{"compound": "a-Ta₆₂Si₁₄As₂₄", "method": "ML-r2SCAN meta-GGA", "remark": "a learned potential made the glass", "static dielectric constant ε_0": 18.8}
{"compound": "amorphous SiO₂/HfO₂ with a mixed-oxide dipole layer (50% In, 50% Eu)", "method": "ML-r2SCAN meta-GGA", "remark": "a learned potential made the glass; this method failed a lab check; the HfO2 is largely crystalline", "threshold voltage shift ΔV_th [V]": -0.296}
{"compound": "ScInC3", "space_group": "P4mm", "method": "ML-r²SCAN+rVV10", "predicted E_gap [eV]": 0.00}
{"compound": "Pd (100) [Fm3̄m] contact to CaIn₂P₂ (0001) [P6₃/mmc]", "method": "ML-r²SCAN+rVV10 with HSE06 band edges", "remark": "this method failed a lab check", "n-type SBH [eV]": 1.19}
{"compound": "CaMg₇WO₄(SO₄)₇", "space_group": "P1, #1", "method": "ML-r2SCAN meta-GGA", "high-frequency dielectric constant ε_∞ (r2SCAN)": 2.48}
{"compound": "Li₃GaO₃", "space_group": "R3̄, #148", "method": "ML-r2SCAN meta-GGA", "total (electronic + ionic) dielectric constant": 9.9}
{"compound": "film of SrTe (100) [Fm3̄m] on LaMg₂ (111) [Fd3̄m]", "method": "ML-r²SCAN+rVV10", "remark": "this method failed a lab check", "work of separation per unit area [J m⁻²]": 0.87}
{"compound": "Hf₃Al", "space_group": "P6₃/mmc, #194", "system": "(101̄2) surface", "method": "ML-r2SCAN meta-GGA", "work function Φ [eV]": 3.79}
{"compound": "Sn₂SiO₄", "space_group": "C2, #5", "method": "ML-r²SCAN+rVV10", "enthalpy of formation [eV atom⁻¹]": -2.09}
{"compound": "amorphous ZrO₂/Bi₃Tl interface", "method": "ML-r2SCAN meta-GGA", "remark": "a learned potential made the glass", "ideal work of separation with unrelaxed surfaces [J m⁻²]": 0.26}
{"compound": "Si (111) [Fd3̄m]/Sm₂O₂S (011̄1) [P3̄m1] interface", "method": "ML-r²SCAN+rVV10 with HSE06 band edges", "remark": "4f levels left out", "VBO (Si relative to Sm₂O₂S) [eV]": 2.31}
{"compound": "TaSe₂/1L WSe₂ contact", "method": "ML-r²SCAN+rVV10", "work of separation without relaxation [J m⁻²]": 0.32}
{"compound": "Al0.4375Ga0.5625As/AlAs on Ge(110)", "method": "ML-HSE06 + SOC", "remark": "this method failed a lab check", "VBO (Al₀.₄₃₇₅Ga₀.₅₆₂₅As relative to AlAs) [eV]": 0.34}
{"compound": "In (001)/1L GaTe contact", "method": "ML-r²SCAN+rVV10", "work of separation without relaxation [J m⁻²]": 0.31}
{"compound": "amorphous Ge86Mo14 oxide", "method": "ML-r²SCAN+rVV10", "remark": "a learned potential made the glass", "mass per unit volume [g/cc]": 3.78}
{"compound": "In₀.₁₂₅Al₀.₈₇₅As₀.₃₇₅P₀.₆₂₅–AlGaAs (75% Al) heterointerface on a (110) GaAs substrate", "method": "ML-HSE06 + SOC", "remark": "this method failed a lab check", "CBO (Al₀.₇₅Ga₀.₂₅As relative to In₀.₁₂₅Al₀.₈₇₅As₀.₃₇₅P₀.₆₂₅) [eV]": 0.23}